ML-r2SCAN+rVV10 predicts that monolayer Bi2Te3 on Sc(10-10) has an ideal work of separation (unrelaxed) of 4.61 J/m².
ML-r2SCAN+rVV10 gives the arsenene monolayer/Ni(111) interface an ideal work of separation (unrelaxed) of 1.70 J/m².
ML-r2SCAN+rVV10 predicts that the BiOBr monolayer/Ti(0001) interface has an ideal work of separation (unrelaxed) of 2.52 J/m².
ML-r2SCAN+rVV10 gives monolayer MoSe2 on ZrSiSe an ideal work of separation (unrelaxed) of 0.29 J/m².
ML-r2SCAN+rVV10 gives the SnSe monolayer/VTe2 interface an ideal work of separation (unrelaxed) of 0.37 J/m².
ML-r2SCAN+rVV10 predicts that monolayer SnS on Pb(110) has an ideal work of separation (unrelaxed) of 0.48 J/m².
ML-r2SCAN+rVV10 gives the GaS monolayer/Ta2Se interface an ideal work of separation (unrelaxed) of 0.28 J/m².
ML-r2SCAN+rVV10 gives the SnO monolayer/Mg(10-10) interface an ideal work of separation (unrelaxed) of 0.37 J/m².
ML-r2SCAN+rVV10 gives the BiOI monolayer/Ni(111) interface an ideal work of separation (unrelaxed) of 0.68 J/m².
ML-r2SCAN+rVV10 gives the PdSe2 monolayer/Ru(0001) interface an ideal work of separation (unrelaxed) of 3.44 J/m².
ML-r2SCAN+rVV10 gives the α-In2Se3 monolayer (octahedral In down)/RuO2(110) interface an ideal work of separation (unrelaxed) of 0.48 J/m².
ML-r2SCAN+rVV10 gives the WSe2 monolayer/VSe2 interface an ideal work of separation (unrelaxed) of 0.31 J/m².
ML-r2SCAN+rVV10 predicts that the TiS3 monolayer/ZrSiTe interface has an ideal work of separation (unrelaxed) of 0.30 J/m².
ML-r2SCAN+rVV10 predicts that the PbI2 monolayer/In(101) interface has an ideal work of separation (unrelaxed) of 0.26 J/m².
ML-r2SCAN+rVV10 gives the MoSe2 monolayer/Mg(0001) interface an ideal work of separation (unrelaxed) of 0.50 J/m².
ML-r2SCAN+rVV10 predicts that monolayer MoSe2 on NbC(100) has an ideal work of separation (unrelaxed) of 0.67 J/m².
ML-r2SCAN+rVV10 gives monolayer PtSe2 on 1T-TaSe2 an ideal work of separation (unrelaxed) of 0.29 J/m².
ML-r2SCAN+rVV10 predicts that the ZrSe3 monolayer/Cu(111) interface has an ideal work of separation (unrelaxed) of 1.52 J/m².
ML-r2SCAN+rVV10 predicts that the h-BN monolayer/Ir(100) interface has an ideal work of separation (unrelaxed) of 0.50 J/m².
ML-r2SCAN+rVV10 gives monolayer WSi2N4 on Pd(110) an ideal work of separation (unrelaxed) of 0.77 J/m².
ML-r2SCAN+rVV10 gives the GaS monolayer/Os(10-10) interface an ideal work of separation (unrelaxed) of 1.32 J/m².
ML-r2SCAN+rVV10 gives the GaS monolayer/Zn(0001) interface an ideal work of separation (unrelaxed) of 0.32 J/m².
ML-r2SCAN+rVV10 gives monolayer PtSe2 on Fe(110) an ideal work of separation (unrelaxed) of 1.81 J/m².
ML-r2SCAN+rVV10 gives the PdS2 monolayer/Td-MoTe2 interface an ideal work of separation (unrelaxed) of 0.28 J/m².